Surrogate-model predictions

compound & symmetry & system & functional & remark & result \\
\hline
Ga2O3 & - & vacancy-mediated K_Ga (V_Ga partner) in charge state -5, β-phase & surrogate r2SCAN & - & migration enthalpy 2.3 eV \\
α-Al2O3 & - & Zr_Al-Mn_i complex & surrogate HSE06 & shallow levels aren't counted & energy of the +3/+2 transition above the valence band top 2.79 eV \\
4H-SiC & P63mc & Cl_C-S_C pair & surrogate HSE06 & - & fixed-charge binding energy for Cl_C(+3) + S_C(+2) → Cl_C–S_C(+5) -2.42 eV \\
ferroelectric orthorhombic HfO2 & - & nearest-neighbor pair of a Li interstitial and an extra, interstitial Li atom & ML-estimated HSE06 & shallow levels aren't counted & +2/0 transition level relative to the CBM (downward) 0.87 eV \\
m-ZrO2 & - & substitutional Hf on the Zr sublattice next to Se at an O site & estimated HSE06 & - & binding energy (positive if they attract) (Hf_Zr(0) + Se_O(+2) → Hf_Zr–Se_O(+2)) 0.01 eV \\
BN & F-43m & complex of substitutional Na on the B sublattice and a Fe_i interstitial & estimated HSE06 & shallow levels aren't counted & E(-1/-2) − E_VBM 5.67 eV \\
silicon & - & Li_i interstitial beside a Se_Si substitution & estimated HSE06 & - & binding energy (positive if they attract) (Fermi level at the valence band's top) -0.77 eV \\
α-quartz SiO2 & - & N on O's site next to a vacancy of Si & surrogate HSE06 & - & binding energy of the -3 complex 1.03 eV \\